Values estimated by a neural network for known or invented materials (not first-principles results).

ML-r2SCAN predicts that Tb (P63/mmc) has a ρλ of 17.1 ×10⁻¹⁶ Ω m².

ML-r2SCAN gives Be3PdNb2 (#194) a ρλ of 13.2 ×10⁻¹⁶ Ω m².

ML-r2SCAN predicts that In11Gd3 (#71) has a ρλ of 22.8 ×10⁻¹⁶ Ω m².

ML-r2SCAN+rVV10 predicts that La8Si2TeAs4Se (#2) has a ρλ of 146 ×10⁻¹⁶ Ω m².

ML-r2SCAN gives Ba4PdZn (P4/mmm) a ρλ of 30.1 ×10⁻¹⁶ Ω m².

ML-r2SCAN predicts that NiInBi (F-43m) has a ρλ of 12.9 ×10⁻¹⁶ Ω m².

ML-r2SCAN predicts that Rh3Pd6Ga16In6 (#123) has a ρλ of 18.0 ×10⁻¹⁶ Ω m².

ML-r2SCAN predicts that HfZrMoCu (F-43m) has a ρλ of 11.4 ×10⁻¹⁶ Ω m².

ML-r2SCAN gives AuNiCuFe (#8) a ρλ of 10.0 ×10⁻¹⁶ Ω m².

ML-r2SCAN gives Au2Ru2MgB (#123) a ρλ of 14.4 ×10⁻¹⁶ Ω m².

ML-r2SCAN gives LaCo5 (P6/mmm) a ρλ of 12.0 ×10⁻¹⁶ Ω m².

ML-r2SCAN predicts that Ni12Y (#139) has a ρλ of 10.9 ×10⁻¹⁶ Ω m².

ML-r2SCAN gives MnNi2S3 (#12) a ρλ of 33.5 ×10⁻¹⁶ Ω m².

ML-r2SCAN predicts that Y2Cu3Pd4 (#12) has a ρλ of 15.6 ×10⁻¹⁶ Ω m².

ML-r2SCAN predicts that Y3Zn2Ge4 (C2/m) has a ρλ of 28.5 ×10⁻¹⁶ Ω m².

ML-r2SCAN predicts that Ti19Co2Si4Ag6O4 (#71) has a ρλ of 33.0 ×10⁻¹⁶ Ω m².